Output of a DFT surrogate for possibly hypothetical materials.

ML-DFT-r2SCAN gives the Hf_Ge–Ge_Hf double antisite in Hf₃GeO₈ (Cm) (charge: 0) an energy to exchange two nearby atoms of -0.01 eV. ML-DFT-r2SCAN gives Cu and Ta on each other's sites in CuTaSe2 (C2221) (charge: 0) an energy to exchange two nearby atoms of 2.97 eV. ML-r2SCAN+rVV10 predicts that Cd and Mg on each other's sites in MgCd3Te4 (P-43m) (charge: 0) has an energy to exchange two nearby atoms of -0.03 eV. ML-DFT-r2SCAN gives the Si_Bi–Bi_Si double antisite in Bi₂Si (I4/mcm) (charge: 0) an energy to exchange two nearby atoms of 1.64 eV. ML-DFT-r2SCAN gives the In_Ir–Ir_In double antisite in YIr₂In₂ (I4/mmm) (charge: 0) an energy to exchange two nearby atoms of 1.62 eV. ML-r2SCAN+rVV10 predicts that the Mg_Bi–Bi_Mg double antisite in MgBi₂O₄ (C2/m) (charge: 0) has an energy to exchange two nearby atoms of 1.50 eV. ML-DFT-r2SCAN predicts that the Ru–F antisite pair in RuPdF$_5$ (No. 2) (charge: 0) has an energy to exchange two nearby atoms of 4.65 eV. ML-DFT-r2SCAN gives the La_Ta–Ta_La double antisite in Ba₂LaTaO₆ (P2₁/c) (charge: 0) an energy to exchange two nearby atoms of 2.20 eV. ML-DFT-r2SCAN predicts that the Ba_Zn–Zn_Ba double antisite in BaZnSbF (P4/nmm) (charge: 0) has an energy to exchange two nearby atoms of 4.93 eV. ML-DFT-r2SCAN predicts that the La_Mn–Mn_La double antisite in La₂Mn₂O₃Se₂ (I4/mmm) (charge: 0) has an energy to exchange two nearby atoms of 3.03 eV. ML-DFT-r2SCAN gives the Ni_Pt–Pt_Ni double antisite in Ca₃Ni₂Pt₂Ge₄ (Immm) (charge: 0) an energy to exchange two nearby atoms of 0.22 eV. ML-DFT-r2SCAN gives the B_Th–Th_B double antisite in Th₃Be₂ReB₂ (P4/mbm) (charge: 0) an energy to exchange two nearby atoms of 4.80 eV.